Rough figures, taken from calculations and perturbed at random

Calculations on Zr at an Al site in 2H-AlN with approximate HSE06 yield a 0/-1 thermodynamic level below the CBM of 0.23 eV.